Machine-learning estimates for materials that may not exist (not calculations):

Y₈AuSn₂ (#12) was studied in ML-DFT (r2SCAN), where its ε2 at 1 eV excluding the intraband (Drude) term equals 31.6. Within ML-r²SCAN+rVV10 with HSE06 band edges, Nb on Ir's site in NbIrZn2 (F-43m) (in the growth that favours it most) (remark: further charges may be stable) is found to have a formation energy at the VBM for charge state +2 of 2.03 eV. Within ML-DFT (r2SCAN), Sc₃PtFe₈ (#160) is found to have a transport spin polarization of 53 %. Sm₃RuC₃ (#63) was studied in ML-DFT (r2SCAN), where its DOS(EF) equals 0.480 per eV per atom. Within ML-r²SCAN+rVV10, C10H20N2NiSb4 (P21/c) is found to have an energy difference between the first and second conduction bands of 0.03 eV. Within ML-DFT (r2SCAN), Cu₂PdInSi (#123) is found to have a 66 component of the elastic stiffness tensor in Voigt notation of 39.5 GPa. Within ML-DFT (r2SCAN), YRh₂Al (#225) is found to have a 11 component of the elastic stiffness tensor in Voigt notation of 233 GPa. IrSn₂O₆ (#136) was studied in ML-r²SCAN+rVV10, where its mass per unit volume equals 8.38 g/cm^3. Sc2Au9Sb (P4/mmm) was studied in ML-DFT (r2SCAN), where its Fermi-surface rms average of vF equals 5.70 ×10⁵ m/s. MnSiSn₂Pd₃ (#166) was studied in ML-DFT (r2SCAN), where its ε2 at 1.25 eV excluding the intraband (Drude) term equals 28.2. Within ML-DFT (r2SCAN), CaY6Zr (P4/mmm) is found to have a Poisson's ratio of 0.254. a Pd₅B₂ contact on 6H-SiC(0001) was studied in ML-r²SCAN with HSE06 band edges (remark: this method failed a lab check), where its p-type barrier height equals 1.60 eV.